# Surrogate-model predictions for materials that may not exist (not simulated directly)

Within ML-r2SCAN+rVV10 shifted to the HSE06 gap, SrPbHgO2I2 [Pmmn] is found to have an ideal PCE at 0.5 μm absorber thickness (direct transitions only) of 1.0 %.
tetragonal Zn2GaAgSe2S2 [I-42m] was studied in ML-r2SCAN shifted to the HSE06 gap, where its ideal PCE at 0.5 μm absorber thickness (direct transitions only) equals 18.9 %.
Within ML-r2SCAN+U shifted to the HSE06 gap, triclinic NaFe5(P2O7)4 [P-1] is found to have an ideal PCE at 0.5 μm absorber thickness (direct transitions only) of 0.7 %.
monoclinic Na2CrH4F10 [P2_1/c] was studied in ML-r2SCAN+U shifted to the HSE06 gap, where its ideal PCE at 0.5 μm absorber thickness (direct transitions only) equals 1.2 %.
monoclinic Ba2CeCd2As4 [C2/m] was studied in ML-r2SCAN+rVV10 shifted to the HSE06 gap, where its ideal PCE at 0.5 μm absorber thickness (direct transitions only) equals 23.5 %.
Within ML-r2SCAN shifted to the HSE06 gap + spin-orbit coupling, triclinic K6Mn3HPbSe7 [P-1] is found to have an ideal PCE at 0.5 μm absorber thickness (direct transitions only) of 12.1 %.
Within ML-r2SCAN+rVV10 shifted to the HSE06 gap, Ge10H15N3O8 [P1] is found to have an ideal PCE at 0.5 μm absorber thickness (direct transitions only) of 0.0 %.
Within ML-r2SCAN+rVV10 shifted to the HSE06 gap, trigonal KUVS6 [P312] is found to have an ideal PCE at 0.5 μm absorber thickness (direct transitions only) of 27.4 %.